Machine-learning estimates for real and hypothetical materials (not first-principles results):

monolayer MoSSe (Se side down) on Ta2Se by ML-r²SCAN+rVV10 with HSE06 band edges (remark: this method failed a lab check) -> Schottky barrier to the conduction band 0.4 eV
TiCu2Al on Si(111) by ML-r²SCAN with HSE06 band edges (remark: this method failed a lab check) -> Schottky barrier to the conduction band 0.3 eV
In3Mn/a-Al2O3 interface by ML-DFT (r2SCAN) (remark: a learned potential made the glass) -> ideal work of separation with unrelaxed surfaces 0.4 J m-2
Cs2Se3(010) (Cmc21)/Sr3Sn2O7(100) (Cmcm) interface by ML-r²SCAN+rVV10 (remark: this method failed a lab check) -> work of separation (WoS) 0.4 J m-2
Ca2VO4 [I4/mmm], O migration by the vacancy mechanism, charge: -2, path: the easiest by ML-r²SCAN+U on a learned potential's paths -> diffusion energy barrier 0.5 eV
Mo host with P solute at T = 900 K by ML-DFT (r2SCAN) -> grain-boundary segregation free energy ΔG_seg -1.8 eV
FeZnCo2 [#139] by ML-DFT (r2SCAN) -> ħω_p 6.1 eV
ZnO(000-1) with a La4Rh3 overlayer by ML-r²SCAN with HSE06 band edges (remark: this method failed a lab check) -> Schottky barrier to the conduction band -0.1 eV
YNb2Fe2C [Fd-3m], (111) surface by ML-DFT (r2SCAN) -> energy of carbon adsorption with the regularized-restored SCAN (r²SCAN) functional 0.6 eV
(100)-oriented Ba2Mg2P3 surface [#12] by ML-r²SCAN+rVV10 -> E_surf 0.8 J m-2
La4ZrSb5 [#8] by ML-r²SCAN+rVV10 -> heat of formation -1.3 eV per atom
Ge2Se5As [#164] by ML-r²SCAN+D4 -> bulk elastic modulus 32 GPa
K2CuMn2(SH)S3 [#26] by ML-r²SCANh -> high-frequency dielectric constant 4.2
Nb3CSe3 [#11], neutral V_Se center, at the Se-rich extreme by ML-DFT (PBEsol) -> defect formation enthalpy ΔHf 2.8 eV
V10Fe12SiB17 [#157] by ML-hybrid DFT (HSE06) -> estimated band gap 0.0 eV
Ba3Ta2B6 [#8] by ML-DFT (r2SCAN) -> modulus of rigidity (G) 28 GPa
CsTlZnTe2 [#12] by ML-r²SCAN+rVV10 -> electron effective mass m* 0.4 mₑ
GaTiAsO6 [#150] by ML-r²SCAN+rVV10 -> hole effective mass mp* 4 mₑ
Ru (ruthenium) [#194], dilute Ni impurity by ML-DFT (r2SCAN) -> ΔH_sol (elemental solute reference) 0.5 eV
Ta3Pd2Zn [#123] by ML-DFT (r2SCAN) -> ħω_p 5.5 eV
monolayer WSe2 on Td-MoTe2 by ML-r²SCAN+rVV10 -> work of separation without relaxation 0.3 J m-2
K2Hf2O5 [C2/m] by ML-r²SCAN+rVV10 -> estimated band gap 4.5 eV
CaLa7Mn8O24 [#193] by ML-r²SCAN+U -> heat of formation -2.9 eV per atom
interface of Zn0.25Cd0.75Te with CdTe on CdTe(110) by ML-HSE06 + spin-orbit coupling (remark: this method failed a lab check) -> ΔEc (CdTe relative to Zn0.25Cd0.75Te) 0.0 eV